These notes report only estimates from a machine-learned model of what the named methods would give, not calculations or measurements. Some random noise has been added.

According to ML-estimated DFT (r2SCAN), the work of separation (relaxed separated slabs minus the joined interface, per unit area, with the impurity on its preferred side) for the La(111)/Al-terminated 312 MAX-type Ti3AlC2(0001) stack with a sheet density of 1.2e15 fluorine atoms per cm² between the layers (remark: not checked against measurements) equals about 0.4 J m-2.
The predicted work of separation (relaxed separated slabs minus the joined interface, per unit area, with the impurity on its preferred side) for a layer of Ta(110) on a substrate of Fe2P-type Pd2Si(10-11) with a sheet density of 2.3e14 nitrogen atoms per cm² sandwiched between them (remark: this method has passed no lab check, and failed one on pairs that react), using ML-estimated r²SCAN+rVV10, is 3.2 J m-2.
Our ML-estimated DFT (r2SCAN) estimate of the interfacial dopant segregation energy for the Ga_Ge substitutional defect where Nb3Ga meets Ge(110) (remark: an idealized interface) is -0.3 eV.
Within ML-estimated r²SCAN+rVV10, the relaxed separation energy per unit area for Ta(110) on N-terminated ε-Fe2N-type Ta2N(11-21) with 6.9 atoms/nm² of nitrogen between them (remark: this method has passed no lab check, and failed one on pairs that react) comes to about 2.9 J m-2.
The entry for the IrGa/Si(110) heterointerface hosting a substitutional aluminum atom (remark: an idealized interface) records the ML-estimated DFT (r2SCAN) segregation energy (negative when the best interface site is more stable than a site inside the semiconductor) as -2.1 eV.
For the association energy (energy released on pairing) for neutral pair from neutral constituents of S on the O site paired with Ca on the Mg site (SO–CaMg) in B1 magnesium oxide, ML-estimated hybrid DFT (HSE06) yields about 0.46 eV.
Our ML-estimated DFT (r2SCAN) estimate of the segregation energy (dopant energy at the best interface site minus that inside the semiconductor) for a single zirconium interstitial at the plane of contact between VGe2 (CrSi2 type) and Si(111) (remark: an idealized interface) is about -2.50 eV.
Based on ML-estimated DFT (r2SCAN), the work of separation after relaxation for the interface between Zn(0001) and rhombohedral trifluoride-type AlF3(11-20) containing hydrogen at 12.3 atoms per nm² (remark: not checked against measurements) is estimated at 0.09 J m-2.
For reference, the ML-estimated hybrid DFT (HSE06) pair binding energy for neutral defects (isolated defects minus complex) for lithium replacing hafnium next to carbon replacing oxygen in HfO₂ (Pca2₁) is about 4.0 eV.
In ML-estimated hybrid DFT (HSE06), the Eb (positive if bound) for neutral pair from neutral constituents associated with the (S_As + Hf_i) complex in cubic BAs (#216) is 0.9 eV.
For an interstitial ruthenium atom sitting between the Ni3Si film and the SiGe(100) surface (remark: an idealized interface), the best-site segregation energy at the ML-estimated DFT (r2SCAN) level of theory is -2.30 eV.
The ML-estimated hybrid DFT (HSE06) number for the pairing energy (neutral pair from neutral constituents, > 0 is attractive) of interstitial Au next to interstitial Mn in diamond-cubic Ge (Fd-3m) is 0.91 eV.
The ML-estimated DFT (r2SCAN) result for the dopant segregation energy (best interface site relative to the semiconductor interior, negative if the interface is preferred) of the Cu_i defect at the Cu/Si(111) interface (remark: an idealized interface) is -0.8 eV.
Density functional theory with ML-estimated DFT (r2SCAN) puts the segregation energy (minimum dopant energy over interface sites minus its energy within the semiconductor) for the Zr5Ge3/Si(110) interface with a substitutional antimony atom (remark: an idealized interface) at -1.12 eV.
Entry for the interface between Pd(111) and HfO2(110) (polar orthorhombic hafnia type) containing 0.45 ML of phosphorus (remark: not checked against measurements): ML-estimated DFT (r2SCAN) relaxed work of separation = about 0.5 J m-2.
